# Values estimated by a neural network

amorphous Ag68Si21Al11 oxide | ML-r2SCAN with HSE06's shift (remark: a learned potential made the glass; this method failed a lab check) | refractive index n at λ = 633 nm 2.032
ZnO in Fm$\bar{3}$m, nitrogen interstitial defect (N$_{i}$) | ML-r2SCAN, against HSE06's band edges | depth ΔE of the deepest defect level from the closer of E$_{c}$ and E$_{v}$ 0.95 eV
MgIn3Mo10N17 in R3m | ML-DFT-r2SCAN | ħω_p (max) 2.11 eV
Y$_{3}$Ni$_{2}$PdIn$_{3}$ in P$\bar{6}$2m | ML-DFT-r2SCAN | interband contribution to ε$_{2}$ at 2 eV 20.4
Ca$_{3}$La$_{3}$YTe$_{8}$ in R$\bar{3}$m | ML-r2SCAN+rVV10 | interband contribution to ε$_{2}$ at 0.5 eV 1.70
Ce$_{3}$CI$_{5}$ in P$\bar{1}$ | ML-r2SCAN+U | energy separation to the next valence band of the same spin 0.038 eV
Ca$_{2}$Zn$_{7}$ in R$\bar{3}$m | ML-DFT-r2SCAN | average speed of sound 2.88 km/s
TaGa5Co4Pt12 in P-31m | ML-DFT-r2SCAN | average interband contribution to Im(ε) in the 800–2500 nm range 40.3
monoclinic In3NdS6 in P2_1/m | ML-r2SCAN shifted to the HSE06 gap | RI (long-wavelength limit) 2.74
ScMnNiP2 in I-4m2 | ML-DFT-r2SCAN | LSPR quality factor −ε′/ε″ (λ = 633 nm) 0.02
ZnSO$_{3}$ in Pbca, (100) surface plane | ML-DFT-r2SCAN | estimated energy gap at the surface 4.64 eV
MgLa$_{2}$O$_{4}$ in Pnma | ML-r2SCAN shifted to the HSE06 gap | direct absorption coefficient at 589 nm 0.0 per μm
C$_{10}$H$_{7}$InP in P$\bar{1}$ | ML-r2SCAN+rVV10 | splitting between the lowest and second-lowest conduction bands 0.11 eV
SrSnSiO$_{5}$ in P$\bar{1}$ | ML-DFT-r2SCAN | average volume per atom 13.0 Å³ per atom
AgSrCeS$_{3}$ in Pnma | ML-r2SCAN shifted to the HSE06 gap | photon energy at which the direct absorption coefficient reaches 1 μm⁻¹ 2.63 eV
Ce$_{6}$SiAg$_{2}$SnS$_{14}$ in Pmn2$_{1}$ | ML-DFT-r2SCAN | energy separation to the next valence band of the same spin 0.000 eV